Estimated by a model fitted to DFT

Calculations on the 1NN complex of an interstitial O atom with Li at a site normally held by Hf in monoclinic HfO2 with ML-predicted HSE06 (remark: shallow levels aren't counted) yield a 0/-1 ionization level above the VBM of 1.32 eV. Calculations on a potassium interstitial beside carbon on the arsenic site in cubic GaAs with ML-estimated HSE06 yield a charge-conserving binding energy for C_As(-1) + K_i(+1) → C_As–K_i(0) of 0.31 eV. With estimated HSE06, we obtain for Br on Te's site next to F on Te's site in zinc-blende CdTe (remark: shallow levels aren't counted) a transition level above valence band (+2/0) of 1.17 eV. Calculations on a vacancy of Si next to interstitial Na in silicon with ML-predicted HSE06 (remark: shallow levels aren't counted) yield a location of ε(+1/0) above the valence band edge of 0.23 eV. With ML-HSE06, we obtain for the Bi interstitial [+3] in tetragonal SrTiO3 a kinetic barrier to long-range diffusion of 1.45 eV. With ML-predicted HSE06, we obtain for one Sc atom in place of a host Zn atom adjacent to W substituting for In in crystalline InGaZnO4, with Ga and Zn ordered in rows (remark: shallow levels aren't counted) an energy of the +3/+2 transition above the valence band top of 2.32 eV. Calculations on the P_S-Ni_i complex in bulk 2H-MoS2 with ML-predicted HSE06 yield a binding energy for P_S(-1) + Ni_i(+1) → P_S–Ni_i(0) of 0.67 eV. Calculations on a vacancy of Al next to interstitial C in θ-Al2O3 with estimated HSE06 (remark: shallow levels aren't counted) yield a (+2/+1) level measured from the valence band maximum of 0.71 eV. With ML-HSE06, we obtain for the C-on-B substitution immediately neighbouring the Cu interstitial in h-BN in P63/mmc (remark: shallow levels aren't counted) a ε(-1/-2) − E_V of 5.36 eV. Calculations on W hopping via vacancies in GaN in P63mc (wurtzite, on Ga's site, paired with a vacancy of Ga, charge 0) with ML-r2SCAN yield a migration barrier of 2.89 eV. With surrogate HSE06, we obtain for the Cd_Si substitutional defect adjacent to one Zr atom in place of a host Si atom in beta-Si3N4 a pair binding energy (Cd_Si(0) + Zr_Si(0) → Cd_Si–Zr_Si(0)) of 0.36 eV. With ML-HSE06, we obtain for the H_i defect directly beside substitutional S on the O site in hexagonal La2O3 a defect-pair binding energy for S_O(+2) + H_i(+1) → S_O–H_i(+3) of 0.08 eV.